Rough figures, taken from calculations and perturbed at random

Within approximate HSE06, Ca replacing a Ga atom paired with a Sn_Ga substitution in monoclinic Ga2O3 is found to have a binding energy (positive if they attract) (Ca_Ga(0) + Sn_Ga(+1) → Ca_Ga–Sn_Ga(+1)) of 0.26 eV. A single Ca atom replacing Al paired with the Cu_i defect at nearest-neighbour distance in α-Al2O3 was studied in approximate HSE06 (remark: the host may rearrange around Ca_Al–Cu_i(-2); the host may rearrange around Cu_i(-1)), where its binding energy associated with Ca_Al(-1) + Cu_i(-1) → Ca_Al–Cu_i(-2) equals 0.59 eV. The first-neighbour pair formed by the Y-on-Al substitution and Ti at a site normally held by Al in wurtzite AlN (space group P63mc) was studied in approximate HSE06, where its binding energy for all-neutral constituents equals 0.19 eV. The S_As-Zn_Ga pair in In0.5Ga0.5As, with In and Ga in alternate (001) planes (the real alloy is mostly random) was studied in approximate HSE06, where its binding energy (positive if they attract) (between neutral defects) equals 1 eV. P on the In site beside C in place of one P atom in zinc-blende InP was studied in approximate HSE06, where its binding energy for C_P(-1) + P_In(+1) → C_P–P_In(0) equals 0.79 eV. C substituting for N paired with a single S atom replacing N at nearest-neighbour distance in cubic BN was studied in approximate HSE06, where its energy gain upon C_N(-1) + S_N(+1) → C_N–S_N(0) equals 1.04 eV. B on C's site next to O on C's site in zinc-blende SiC was studied in approximate HSE06, where its binding energy at E_F = the valence band's top equals 0.48 eV. Within approximate HSE06, the Al_Ge-V_O pair in hexagonal GeO2 (remark: a lower state of Al_Ge–v_O(+2) may be missing) is found to have an energy gain upon Al_Ge(0) + v_O(+2) → Al_Ge–v_O(+2) of 0.38 eV.